Estimated by a model fitted to DFT

formula & symmetry & system & theory & remark & result \\
\hline
rutile TiO2 & P42/mnm & Ga on Ti's site next to La on Ti's site & ML-predicted HSE06 & - & binding energy (positive if they attract) (between neutral defects) 0.75 eV \\
2H-MoS2 & P63/mmc & Ag on Mo's site next to Sc on Mo's site & surrogate HSE06 & - & binding energy (positive if they attract) (Fermi level at mid-gap) 0.2 eV \\
2H-tungsten diselenide & - & complex of a Si-for-W substitution and a Ba-for-W substitution & surrogate HSE06 & - & binding energy (positive if they attract) (Ba_W(0) + Si_W(-1) → Ba_W–Si_W(-1)) 1.35 eV \\
α-beryllium oxide & - & complex of a Ta-for-Be substitution and a Mg-for-Be substitution & surrogate HSE06 & shallow levels aren't counted & transition level above valence band (+3/+2) 3.15 eV \\
zinc-blende ZnTe & - & complex of Na at an interstitial site and a N-for-Te substitution & surrogate HSE06 & - & binding energy (positive if they attract) (between neutral defects) 2.73 eV \\
zinc-blende gallium arsenide & - & complex of an Y-for-Ga substitution and an O-for-As substitution & estimated HSE06 & - & binding energy (positive if they attract) (O_As(+1) + Y_Ga(0) → O_As–Y_Ga(+1)) 0.97 eV \\
hexagonal La2O3 & P-3m1 & Hf on La's site next to Hf on La's site & ML-HSE06 & - & binding energy (positive if they attract) (Hf_La(-1) + Hf_La(-1) → Hf_La–Hf_La(-2)) 0.34 eV \\
hafnium silicate (HfSiO$_4$) & I4$_1$/amd, no. 141 & complex of F at an interstitial site and a Mg-for-Hf substitution & ML-estimated HSE06 & - & binding energy (positive if they attract) (Fermi level at the valence band's top) 0.9 eV \\
zinc-blende ZnS & F$\bar{4}$3m, no. 216 & complex of Cu at an interstitial site and a Ga-for-Zn substitution & surrogate HSE06 & - & binding energy (positive if they attract) (between neutral defects) 1.39 eV \\
diamond cubic Si & Fd-3m & Ag on Si's site next to Al on Si's site & ML-predicted HSE06 & - & binding energy (positive if they attract) (Ag_Si(+1) + Al_Si(-1) → Ag_Si–Al_Si(0)) 1.21 eV \\
zinc-blende SiGe & - & complex of Cu at an interstitial site and a N-for-Si substitution, ordered mixed crystal & estimated HSE06 & - & binding energy (positive if they attract) (N_Si(-1) + Cu_i(+1) → N_Si–Cu_i(0)) 1.28 eV \\
TaN & P-6m2 & Mn migration by the vacancy mechanism, WC-type, on N's site, paired with a vacancy of N & surrogate r²SCAN & - & migration barrier 4.79 eV \\
wurtzite gallium nitride & P6$_3$mc, no. 186 & complex of a Ta-for-Ga substitution and a Nb-for-Ga substitution & ML-predicted HSE06 & - & binding energy (positive if they attract) (Nb_Ga(+1) + Ta_Ga(+2) → Nb_Ga–Ta_Ga(+3)) -0.68 eV \\
h-boron nitride & P6$_3$/mmc, no. 194 & complex of a Sr-for-B substitution and an In-for-B substitution & ML-predicted HSE06 & shallow levels aren't counted & transition level below conduction band (-1/-2) 0.2 eV \\
zinc-blende gallium phosphide & F$\bar{4}$3m, no. 216 & complex of Li at an interstitial site and a Te-for-P substitution & ML-estimated HSE06 & - & binding energy (positive if they attract) (Te_P(+1) + Li_i(+1) + 2 e⁻ → Te_P–Li_i(0)) -0.2 eV \\
periclase (magnesium oxide) & - & complex of an Al-for-Mg substitution and an Ag-for-Mg substitution & ML-HSE06 & - & binding energy (positive if they attract) (Ag_Mg(-1) + Al_Mg(+1) → Ag_Mg–Al_Mg(0)) 0.49 eV \\